CaNiK (space group #12), (100) surface plane
functional: ML-RPBE
DFT (RPBE) adsorption energy for O*: -1.47 eV

amorphous P0.7Ga0.3O2.2 on SiGe3
functional: ML-r2SCAN with hybrid band edges
remark: a learned potential made the glass; this method failed a lab check
conduction band discontinuity (P0.7Ga0.3O2.2 minus SiGe3): 3.41 eV

NH4In6O12·3NH3 (space group #6)
functional: ML-r2SCAN+rVV10
estimated bandgap energy: 1.88 eV

Sr2Fe4AgP3 (space group P-4m2)
functional: ML-DFT (r2SCAN)
bulk modulus: 78 GPa

YVSbO6 (space group #9)
functional: ML-hybrid DFT (HSE06)
high-frequency relative permittivity: 4.25

Mg3Sb2(10-11) [P-3m1] grown on ZnS(110) [F-43m]
functional: ML-r2SCAN+rVV10
remark: this method failed a lab check
work per unit area to separate the interface into two free surfaces: 0.51 J/m²

Zr2Ga contact on Ge(111)
functional: ML-DFT (r2SCAN)
interfacial energy per unit area (γ_int): -0.25 J/m²

KAcSeS (space group #11)
functional: ML-r2SCAN+rVV10
estimated bandgap energy: 2.82 eV

a-Ti0.42Si0.32Mg0.13Al0.13O1.805
functional: ML-DFT (r2SCAN)
remark: a learned potential made the glass
zero-frequency dielectric constant: 11.5

a-Al0.6Hf0.4O1.46N0.16 in contact with 1L-MoS2
functional: ML-r2SCAN with hybrid band edges
remark: a learned potential made the glass; this method failed a lab check
conduction band discontinuity (Al0.6Hf0.4O1.46N0.16 minus MoS2): 2.23 eV

Cs2NaPaTe4 (space group #10)
functional: ML-r2SCAN+rVV10
mh: 1.26 m_e

VMo2O6 (space group #136)
functional: ML-r2SCAN+U
estimated bandgap energy: 0.08 eV